These calculated values have been blurred a little, so none is exact

Crystal & Space group & Case & Theory & Remark & Result \\
\hline
diamond-cubic Ge & Fd-3m & P occupying one Ge site as a nearest neighbour of As on the Ge sublattice & approximate HSE06 & - & binding energy associated with As_Ge(+1) + P_Ge(+1) + e⁻ → As_Ge–P_Ge(+1) -0.19 eV \\
cubic GaP & - & 1NN complex of the Ga vacancy with a single Cd atom replacing Ga & approximate HSE06 & Cd_Ga–v_Ga can rearrange into a lower defect; v_Ga can rearrange into a lower defect & complex binding energy, Cd_Ga(-1) + v_Ga(-2) → Cd_Ga–v_Ga(-3) -0.05 eV \\
hexagonal GaN & - & As_N-Sn_Ga complex & approximate HSE06 & - & defect-pair binding energy for As_N(0) + Sn_Ga(+1) → As_N–Sn_Ga(+1) 0.18 eV \\
β-Ga2O3 & - & complex of substitutional C on the O site and Zr occupying one Ga site at nearest-neighbour separation & approximate HSE06 & C_O–Zr_Ga(+4) has rearranged away from the named sites; C_O–Zr_Ga(+4) may not be converged & complex binding energy for total charge +4 -0.74 eV \\
crystalline InGaZnO4, with Ga and Zn ordered in rows & - & nearest-neighbor pair of a Zn vacancy and substitutional Sn on the Ga sublattice & approximate HSE06 & - & complex binding energy for total charge -1 0.6 eV \\
wurtzite AlN & - & Ge on the Al site paired with Mg in place of one Al atom & approximate HSE06 & - & binding energy (Fermi level at the valence band's top) 0.35 eV \\
monoclinic ZrO2 & P21/c & Ge-on-Zr substitution with the Ga-on-Zr substitution as its nearest neighbour & approximate HSE06 & the host may rearrange around Ga_Zr–Ge_Zr(+1) & binding energy (attraction positive) for Ga_Zr(0) + Ge_Zr(+1) → Ga_Zr–Ge_Zr(+1) 0.86 eV \\
monoclinic HfO2 & - & W on Hf's site next to Y on Hf's site & approximate HSE06 & the host may rearrange around Y_Hf(+1) & binding energy evaluated at the host's own trapped hole's level -0.43 eV \\
zinc-blende InP & - & S_P substitutional defect as a nearest neighbour of one S atom in place of a host P atom & approximate HSE06 & - & Fermi-level-dependent binding energy at the conduction band's bottom -0.36 eV \\
silicon & - & P_Si-O_i pair & approximate HSE06 & - & E_B (neutral) 0.23 eV \\
bixbyite In2O3 & - & N on O's site next to Zn on In's site & approximate HSE06 & - & binding energy (attraction positive) for N_O(0) + Zn_In(-1) → N_O–Zn_In(-1) 0.02 eV \\
cubic Sc2O3 & - & nearest-neighbour pair of the Al_Sc substitutional defect and a single Zr atom replacing Sc & approximate HSE06 & - & binding energy (positive if they attract) (Fermi level at mid-gap) 0.45 eV \\
low quartz (SiO2) & - & substitutional C on the Si site and S on the O sublattice on neighbouring sites & approximate HSE06 & C_Si–S_O can rearrange into a lower defect & binding energy (attraction positive) for C_Si(0) + S_O(+1) → C_Si–S_O(+1) 1.41 eV \\
cubic BAs & F-43m & C on the As sublattice with one C atom in place of a host As atom as its nearest neighbour & approximate HSE06 & - & binding energy for all-neutral constituents 0.02 eV \\
HfZrO4 & Pc & La_Hf-Sc_Hf pair, an ordered alloy & approximate HSE06 & the host may rearrange around La_Hf–Sc_Hf(+2); the host may rearrange around La_Hf(+1); the host may rearrange around Sc_Hf(+1) & binding energy (attraction positive) for La_Hf(+1) + Sc_Hf(+1) → La_Hf–Sc_Hf(+2) 0.99 eV \\
zinc-blende ZnSe & F-43m & vacant Se site with a vacancy on the Zn sublattice as its nearest neighbour & approximate HSE06 & - & association energy for v_Se(+2) + v_Zn(-1) → v_Se–v_Zn(+1) 1.36 eV \\
SiGe, ordered as zinc blende (the real alloy is random) & - & Sn on the Ge site beside Ga at a Si site & approximate HSE06 & Sn_Ge(0) can rearrange into a lower defect & binding energy for E_F pinned at the conduction band's bottom -0.37 eV \\
4H-SiC & - & vanadium substituting for silicon next to interstitial fluorine & approximate DFT-HSE06 & - & binding energy (positive if they attract) (between neutral defects) 1.72 eV \\
rhombohedral LaAlO3 & - & nearest-neighbour pair of the Hf-on-Al substitution and Hf on the Al sublattice & approximate HSE06 & - & binding energy (Fermi level at the valence band's top) -0.46 eV \\
α-Al2O3 & R-3c & Zn substituting for Al beside substitutional N on the O sublattice & approximate HSE06 & the host may rearrange around N_O–Zn_Al(+3) & reaction energy gain for N_O(+3) + Zn_Al(0) → N_O–Zn_Al(+3) 2.16 eV \\
wurtzite ZnO & - & substitutional Ag on the Zn site as a nearest neighbour of a single O vacancy & approximate HSE06 & - & defect-pair binding energy for Ag_Zn(-1) + v_O(0) → Ag_Zn–v_O(-1) 1.74 eV \\
Si2N2O & Cmc21 & B on the Si site paired with O replacing a N atom & approximate HSE06 & - & fixed-charge binding energy (q = +1) 1 eV \\
alpha-quartz GeO2 & - & Al on Ge's site next to N on O's site & approximate HSE06 & Al_Ge–N_O(+2) has rearranged away from the named sites; the host may rearrange around Al_Ge–N_O(+2); the host may rearrange around N_O(+2) & binding energy (positive if they attract) (Fermi level at the host's own trapped hole's level) 1.9 eV \\
zinc-blende GaAs & - & S replacing an As atom beside Mg replacing a Ga atom & approximate HSE06 & - & binding energy (positive if they attract) (Fermi level at the conduction band's bottom) 1.11 eV \\